ML-r2SCAN+rVV10 shifted to the HSE06 gap predicts that O10H7BrN2 (P21/c) has an optical anisotropy Δn in the long-wavelength limit of 0.085.
ML-r2SCAN+rVV10 shifted to the HSE06 gap predicts that Ca5O4(OH)2 (P-3m1) has an optical anisotropy Δn in the long-wavelength limit of 0.0126.